{"compound": "chromium phosphate", "space_group": "Cmcm, orthorhombic", "system": "calculated at 300 K", "method": "ML-r2SCAN+U", "κL (isotopically pure) [W/mK]": 31.8}
{"compound": "Cu2MgMnO16Se4", "space_group": "P21/c, monoclinic", "method": "ML-r2SCAN meta-GGA", "valence-band hole effective mass [m_e]": 14.2}